Output of a DFT surrogate for possibly hypothetical materials (not calculations):

Crystal & Symmetry & Theory & Remark & Result \\
\hline
a-SiO2/a-HfO2 interface with In–Ti oxide interlayer (cation ratio 75:25) & - & ML-r²SCAN & a learned potential made the glass; this method failed a lab check; the HfO2 is largely crystalline & threshold voltage shift -0.111 V \\
monoclinic FeSbO2Br & P21 & ML-r2SCAN+U & without LO-TO splitting & ω_max(Γ) 634 cm-1 \\